Surrogate-model predictions

At the ML-estimated r2SCAN+rVV10 level, the orthorhombic CoB(110)/cubic CoGa(110) interface shows a work of separation of 3.97 J/m2.

At the ML-estimated r2SCAN+rVV10 level, CoAl(110)/matlockite-type BiOCl(001) (remark: this method failed a lab check: a work of adhesion's change between two substrates) shows a work of separation of 0.44 J/m2.